Learned estimates of DFT results for materials that may not exist (not calculations)

According to ML-r²SCAN+rVV10, I4/mcm W2B(101) on I4/mmm Ca4Bi2O(001) (remark: this method failed a lab check) has a work of separation of 1.91 J/m².
At the ML-r²SCAN+rVV10 level, Im-3m V(100) on P-4m2 AlGaAs2(100) [zincblende (110)] (remark: this method failed a lab check) shows a work of separation of 2.76 J/m².
At the ML-r²SCAN+rVV10 level, P4/mmm TiAl(001) on Cmcm TiSi2(001) (remark: this method failed a lab check) shows a work of separation of 4.44 J/m².
According to ML-r²SCAN+rVV10, Fddd TiSi2(111) on Fddd Ag2SO4(001) (remark: this method failed a lab check) has a work of separation of 1.23 J/m².
According to ML-r²SCAN+rVV10, Pca21 ZrO2(210) on Pn-3m Cu2O(110), lattice match 2 (remark: this method failed a lab check) has a work of separation of 1.65 J/m².
At the ML-r²SCAN+rVV10 level, Fd-3m YPt2(100) on Pm-3m LaCd(100) (remark: this method failed a lab check) shows a work of separation of 3.06 J/m².
According to ML-r²SCAN+rVV10, P6/mmm YCu5(0001) on P63/mmc Ti2AlN(0001) (remark: this method failed a lab check) has a work of separation of 4.28 J/m².
According to ML-r²SCAN+rVV10, Fm-3m TaN(100) on I41/a SrZnF4(001) (remark: this method failed a lab check) has a work of separation of 1.39 J/m².
According to ML-r²SCAN+rVV10, I-42d AgAlS2(101) on I-4 Cu2ZnSnS4(100) (remark: this method failed a lab check) has a work of separation of 0.88 J/m².
According to ML-r²SCAN+rVV10, Fm-3m Au(111) on Pm-3m YAg(111), lattice match 3 (remark: this method failed a lab check) has a work of separation of 3.21 J/m².
According to ML-r²SCAN+rVV10, Pm-3n Nb3Au(100) on R-3m MoB2(01-12), lattice match 4 (remark: this method failed a lab check) has a work of separation of 4.80 J/m².
At the ML-r²SCAN+rVV10 level, Pm-3m HfIr3(111) on Fm-3m CeO2(110) (remark: this method failed a lab check) shows a work of separation of 2.36 J/m².